Machine-learning estimates for possibly hypothetical materials

We ran ML-r²SCAN+rVV10 on amorphous Pd80Ti14Zr6 oxide (remark: a learned potential made the glass) and found that its Young's modulus is 83 GPa.
When the (107) surface of Pd3Ir (I4/mmm) is calculated with ML-r2SCAN, the surface energy per unit area is 1.84 J/m^2.
When Ru3Bi on amorphous HfSiO4 is calculated with ML-r2SCAN (remark: a learned potential made the glass; this method failed a lab check), the Φm,eff is 4.43 eV.
When a-Ge₀.₄₇Al₀.₄Ta₀.₁₃O₁.₈₆ is calculated with ML-r2SCAN (remark: a learned potential made the glass), the energy of formation per atom is -2.59 eV per atom.
We ran ML-DD-RSH-CAM on a Sb_Ge center in GeO₂ (No. 136) (remark: further charges may be stable) and found that its (−1/0) thermodynamic transition level above the valence band edge is 5.26 eV.
We ran ML-r2SCAN on TlIn₂H₃S₄ (No. 49) and found that its electronic dielectric constant is 5.60.
We ran ML-r²SCAN+rVV10 on Rb₃SeS₂ (No. 51) and found that its electron band mass is 0.93 m_e.
We ran ML-r²SCAN+rVV10 on a cubic PdGa(100)/tetragonal CuGaS₂(101) stack (remark: this method failed a lab check) and found that its interfacial work of separation is 1.07 J/m^2.
We ran ML-HSE06 on a NH₄MgPO₄(0 2 1) slab (No. 33) (from the bulk band edges) and found that its valence band maximum below the vacuum level is 7.42 eV.
We ran ML-r²SCAN+rVV10 on a tetragonal TaP(101)/cubic Cu(110) stack, fit 4 (remark: this method failed a lab check) and found that its interfacial work of separation is 3.10 J/m^2.
When MgHg₂BeO₄ (No. 11) is calculated with ML-r2SCAN, the bulk modulus B is 92 GPa.
When 1L PdSe₂ contacted by NiAl(110) is calculated with ML-r²SCAN+rVV10, the unrelaxed work of adhesion is 2.63 J/m^2.
When a CsAgBaCl₄(0 1 1) slab (No. 11) is calculated with ML-r²SCAN+rVV10, the valence band maximum below the vacuum level is 5.99 eV.
When LiCd₂AlTe₄ (No. 115) is calculated with ML-r²SCAN+rVV10, the shear modulus μ is 13.6 GPa.
We ran ML-r²SCAN+U and HSE06 on Mn₂NbGaO₃F₇ (No. 2) and found that its electronic dielectric constant is 2.89.
We ran ML-r²SCAN+rVV10 on Cu₂HfSeS₂ (No. 12) and found that its shear modulus μ is 26.2 GPa.
We ran an ML model of a learned potential on amorphous Al52Se48 oxide and found that its mass density is 3.26 g/cm^3.
When Nb₃Tl₁₂PO₁₆ (No. 194) is calculated with ML-r2SCAN, the effective mass (holes) is 1.51 m_e.
When a rhombohedral NaHF₂(112̄0)/orthorhombic LaScO₃(100) stack is calculated with ML-r²SCAN+rVV10 (remark: this method failed a lab check), the interfacial work of separation is 1.11 J/m^2.
We ran ML-r²SCAN on a learned potential's paths on migration of the Cd vacancy in Ca₂CdWO₆ (No. 14) (ion charge: 2, path: the easiest) and found that its activation barrier for hopping is 2.12 eV.
When a tetragonal BaMoO₄(001)/hexagonal MoTe₂(0001) stack, fit 2 is calculated with ML-r²SCAN+rVV10 (remark: this method failed a lab check), the interfacial work of separation is 0.33 J/m^2.
When amorphous P30Nb62S8 is calculated with ML-r²SCAN+rVV10 (remark: a learned potential made the glass), the ΔE_form is -0.70 eV per atom.
When the (114) surface of K3V2S (Immm) is calculated with ML-PBEsol, the work function Φ is 2.20 eV.
When an Al_Ce center in Rb₂CeCoO₄ (No. 82) is calculated with an ML model of the study of a defect (r²SCAN, against HSE06's band edges, with one trapped carrier's self-interaction removed) (remark: further charges may be stable), the mid-gap defect formation energy in the most favourable chemical-potential limit is 0.94 eV.
When amorphous Mg53Ta22Al13Si12 oxide is calculated with an ML model of a learned potential, the mass density is 4.50 g/cm^3.
We ran ML-r²SCAN+U on FrCsWF₆ (No. 65) and found that its electron band mass is 22.7 m_e.
We ran ML-r2SCAN on Na5TbMo4O16 (I41/a) (at 300 K) and found that its isotopically pure lattice thermal conductivity is 1.14 W/(m·K).
When a-Sn₀.₇₅La₀.₁₈In₀.₀₇O₁.₈₈ is calculated with ML-r²SCAN+rVV10 (remark: a learned potential made the glass), the ΔE_form is -2.08 eV per atom.
We ran ML-HSE06 on Zn₇TlInSn₇Sb₁₆ (No. 1) and found that its ΔEf is -0.11 eV per atom.
When the (100) surface of Ca5CePd6 (Cmmm) is calculated with ML-r2SCAN, the surface energy per unit area is 0.83 J/m^2.
We ran ML-DD-RSH-CAM on S vacancy in Ca5Mg5Se3S5O2 (P-1) (remark: further charges may be stable) and found that its (−1/0) thermodynamic transition level above the valence band edge is 4.13 eV.
When CaVO3 (Pnma) is calculated with ML-HSE06, on the structure from r²SCAN+U, the electronic dielectric constant is 6.07.